Estimated by a model fitted to DFT

Within ML-estimated HSE06, substitutional Ge on the Ga site and a single N interstitial on neighbouring sites in beta-Ga2O3 in C2/m is found to have a binding energy for all-neutral constituents of 1.91 eV. Within ML-HSE06, F in place of one O atom paired with substitutional N on the O sublattice in wurtzite ZnO (remark: shallow levels aren't counted) is found to have a transition level above valence band (+4/+1) of 0.04 eV. Interstitial Cu beside Be substituting for Si in 4H-SiC was studied in ML-HSE06, where its binding energy (positive if they attract) (between neutral defects) equals 4.07 eV. S replacing an O atom next to a Be_i interstitial in polar orthorhombic HfO2 was studied in estimated HSE06 (remark: shallow levels aren't counted), where its +2/0 ionization level above the VBM equals 4.27 eV. An oxygen interstitial beside iron replacing an aluminum atom in α-Al2O3 was studied in estimated HSE06, where its neutral-state association energy equals 0.47 eV. Within ML-HSE06, interstitial F next to interstitial Mn in silicon is found to have a binding energy of the pair in charge state +2 of 0.39 eV. Substitutional Sc on the Al site directly beside Sb substituting for Al in wurtzite AlN was studied in ML-HSE06, where its binding energy of the complex formed via Sb_Al(-1) + Sc_Al(0) → Sb_Al–Sc_Al(-1) equals 0.44 eV. Within ML-predicted HSE06, Sc on Hf's site next to Y on Zr's site in Hf0.5Zr0.5O2 in hafnia's polar orthorhombic form, with Hf and Zr in alternate (001) planes is found to have an energy gain upon Sc_Hf(+1) + Y_Zr(+1) → Sc_Hf–Y_Zr(+2) of 0.9 eV. The nearest-neighbour configuration of Nb substituting for Ga and Ga occupying one As site in zinc-blende GaAs in F-43m was studied in estimated HSE06, where its fixed-charge binding energy for Ga_As(-2) + Nb_Ga(+1) → Ga_As–Nb_Ga(-1) equals 1.19 eV. Within ML-estimated HSE06, C on the O sublattice directly beside a single O interstitial in α-quartz SiO2 is found to have a binding energy of the 0 complex of 4.55 eV. Within ML-HSE06, a complex of a single Pt atom replacing C and the C_i defect at nearest-neighbour separation in diamond (C) (remark: shallow levels aren't counted) is found to have a transition level below conduction band (+2/+1) of 4.93 eV. Within surrogate HSE06, an extra, interstitial hydrogen atom next to a Ni_i interstitial in rhombohedral perovskite LaAlO3 is found to have a binding energy of the pair in charge state +4 of -0.28 eV.